Surrogate-model predictions

hafnium dioxide [Pca21], substitutional W on the Hf site complexed with H at an interstitial site
functional: ML-HSE06 hybrid DFT
complex binding energy (W_Hf[−] + H_i[−] -> (W_Hf–H_i)[2−], energy released on pairing): 0.25 eV

4H-carborundum, substitutional Bi on the C site complexed with substitutional vanadium on the Si site
functional: ML-HSE06 hybrid DFT
remark: shallow levels aren't counted
(+/2+) defect level above the top of the valence band: 0.8 eV

c-indium sesquioxide, substitutional Si on the O site complexed with Co at an interstitial site
functional: ML-HSE06 hybrid DFT
remark: shallow levels aren't counted
(3+/5+) defect level above the top of the valence band: 1.27 eV

elemental silicon, substitutional In complexed with substitutional Zn
functional: estimated HSE06 hybrid DFT
complex binding energy (In_Si[0] + Zn_Si[0] -> (In_Si–Zn_Si)[0], energy released on pairing): 1.47 eV

hexagonal boron nitride, missing N atom complexed with Fe at an interstitial site
functional: estimated HSE06 hybrid DFT
remark: shallow levels aren't counted
(+/2+) defect level above the top of the valence band: 0.81 eV

monoclinic zirconium oxide, substitutional N on the O site complexed with a native Zr interstitial
functional: estimated HSE06 hybrid DFT
remark: shallow levels aren't counted
(−/0) defect level above the top of the valence band: 4.73 eV

aluminium arsenide, substitutional Ge on the Al site complexed with substitutional Mo on the Al site
functional: ML-estimated HSE06 hybrid DFT
complex binding energy (Ge_Al[+] + Mo_Al[+] -> (Ge_Al–Mo_Al)[2+], energy released on pairing): -0.25 eV

beta-Ga2O3 [C2/m], Al on Ga's site next to Fe on Ga's site
functional: ML-predicted HSE06 hybrid DFT
complex binding energy (Al_Ga[0] + Fe_Ga[−] -> (Al_Ga–Fe_Ga)[−], energy released on pairing): 0.01 eV

θ-Al2O3 [C2/m], Se on O's site next to interstitial Cr
functional: estimated HSE06 hybrid DFT
complex binding energy (neutral pair from neutral constituents, energy released on pairing): 0.46 eV

α-quartz SiO2 [P3221], interstitial C next to interstitial H
functional: ML-predicted HSE06 hybrid DFT
complex binding energy (C_i[0] + H_i[−] -> (C_i–H_i)[−], energy released on pairing): 3.52 eV

aluminium nitride, substitutional O on the N site complexed with Li at an interstitial site
functional: ML-estimated HSE06 hybrid DFT
remark: shallow levels aren't counted
(0/2+) defect level above the top of the valence band: 4.1 eV

WSe2 [P63/mmc], Ni migration by the interstitial mechanism, bulk 2H, charge +2
functional: ML-predicted HSE06 hybrid DFT
migration barrier: 1.04 eV

hafnium zirconate [Pc], missing O atom complexed with Co at an interstitial site, an ordered alloy
functional: surrogate HSE06 hybrid DFT
complex binding energy (neutral pair from neutral constituents, energy released on pairing): 0.93 eV

gallium(III) nitride, substitutional Si on the Ga site complexed with substitutional Y on the Ga site
functional: surrogate HSE06 hybrid DFT
complex binding energy (neutral pair from neutral constituents, energy released on pairing): 0.14 eV

beta-trisilicon tetranitride, substitutional C on the Si site complexed with substitutional C on the Si site
functional: ML-predicted HSE06 hybrid DFT
complex binding energy (neutral pair from neutral constituents, energy released on pairing): 0.48 eV

GaP [F-43m], Br migration by the interstitial mechanism, zinc-blende, charge +1
functional: estimated r2SCAN meta-GGA
migration barrier: 1.26 eV